1. silver nitrate in #167, migration of the O vacancy, ion charge: -2, path: the easiest: ML-HSE06 on a learned potential's paths diffusion energy barrier 0.61 eV
2. AgGaTeO in Cc: ML-r2SCAN+rVV10 (remark: without LO-TO splitting) highest optical phonon frequency at Γ 594 cm⁻¹
3. NaAlSi₂O₆ in #15: ML-r²SCAN effective hole mass 4.0 m₀
4. Te₂O₃Cs₂ in #2, interstitial Te (Teᵢ), growth conditions most conducive to defect formation: ML-r2SCAN+rVV10 with HSE06 band edges (remark: further charges may be stable) energy of defect formation with the Fermi level at the gap centre 2.42 eV